Surrogate-model predictions

We ran ML-predicted r2SCAN+rVV10 on Im-3m Li(110) on Fd-3m LiGa(111) and found that its W_sep is 1.13 J/m2.
When a hexagonal cadmium sulfide (10-10)/trigonal lanthanum oxysulfide (0001) stack is calculated with ML-predicted r2SCAN+rVV10, the W_sep is 0.89 J/m2.
When a cubic Sc3InN(111)/tetragonal tungsten monoboride (001) stack is calculated with ML-predicted r2SCAN+rVV10, the W_sep is 3.92 J/m2.
We ran ML-predicted r2SCAN+rVV10 on a hexagonal lithium peroxide (10-10)/orthorhombic calcium orthostannate (010) stack and found that its W_sep is 1.01 J/m2.
We ran ML-predicted r2SCAN+rVV10 on a tetragonal diplatinum silicide (101)/cubic indium phosphide (110) stack (remark: this method failed a lab check: work of separation) and found that its W_sep is 1.58 J/m2.
We ran ML-predicted r2SCAN+rVV10 on a tetragonal CoGa3(111)/rhombohedral Bi4Se3(0001) stack and found that its W_sep is 0.8 J/m2.
We ran ML-predicted r2SCAN+rVV10 on Ir(111) on TiAl-ended Ti3AlN(001) (antiperovskite structure) (remark: this method has passed no lab check, and failed one on pairs that react) and found that its W_sep is 5.02 J/m2.
We ran ML-predicted r2SCAN+rVV10 on Fm-3m Au(100) on P63/mmc Ti2AlN(0001) and found that its W_sep is 4.47 J/m2.